These calculated values have been blurred a little, so none is exact.

Note that the approximate r²SCAN+rVV10 work of separation W_sep for rhombohedral Sb (0001) covered by hexagonal Sc5Si3 (0001) is about 2.50 J m⁻².
The approximate r2SCAN prediction for the E(d = 4.61 Å) − E(nearest pair) for q = 0 (lowest found) of a Mo-site vacancy complexed with S-site Se in 2H-MoS2 (P63/mmc) is 0.23 eV.
Note that the approximate PBE0 (0/-) acceptor level above the valence band for Ge on Si's site next to interstitial F in α-quartz SiO2 (P3221) (remark: Ge_Si–F_i can rearrange into a lower defect) is about 1.82 eV.
Here the (2+/+) double donor level below the conduction band for Ti on Al's site next to Y on Al's site in alpha-Al2O3 (R-3c) is given by approximate HSE06 as 8.01 eV.
The hole barrier height for tetragonal Nb3Si (110) deposited on cubic LaAlO3 (110) (remark: this method failed a lab check: a barrier's change between two metals on one substrate), according to approximate r²SCAN+rVV10 with HSE06 band edges, is about 4.0 eV.
In the approximate r²SCAN+rVV10 with HSE06 band edges description of a vertical MoS2/SnS2 heterostructure of monolayers, the conduction band offset of MoS2 with respect to SnS2 is 0.89 eV.
Approximate r2SCAN | interstitial H next to interstitial H in monoclinic ZrO2 (P21/c) | Eb for H_i[-] + H_i[+] → (H_i-H_i)[0] (positive means attraction) | about 1.37 eV
With exchange and correlation described by approximate r²SCAN+rVV10 with HSE06 band edges, the hole barrier height for a WSi2 (110) contact to 1L-MoSSe (Se side down) (remark: this method failed a lab check: a barrier's change between two contacts, against spectra) is 1.43 eV.
[approximate HSE06] The metastable (3+/2+) triple donor level below the conduction band for O-site S complexed with O-site F in β-Ga2O3 (C2/m) is about 2.2 eV.
In the approximate HSE06 description of Be on B's site next to interstitial H in BN (F-43m), the metastable (0/-) acceptor level below the conduction band is 0.1 eV.
The value we adopt for the approximate HSE06 (+/0) donor level above the valence band of a La-site vacancy complexed with La-site Zr in hexagonal La2O3 (P-3m1) (remark: the host may rearrange around Zr_La–v_La(+1); the host may rearrange around Zr_La–v_La(0)) is about 0.36 eV.
Density functional theory with approximate HSE06 puts the partition energy in In0.5Al0.5P relative to In0.5Ga0.5P for Fe_Al, Fe_Ga or Fe_In at the In0.5Al0.5P/In0.5Ga0.5P(001) interface (at a coverage of 1.55 × 10¹⁴ atoms cm⁻²) at 0.02 eV.
This section concerns Al hopping between interstitial positions in WSe2 (P63/mmc, bulk 2H, singly positive), whose energy barrier for migration within the (0 0 1) plane in approximate HSE06 is about 1.13 eV.
For the Eb for Sr_La[-] + H_i[-] → (Sr_La-H_i)[2-] (positive means attraction) of interstitial H complexed with La-site Sr in hexagonal La2O3, approximate PBE0 yields -0.1 eV.
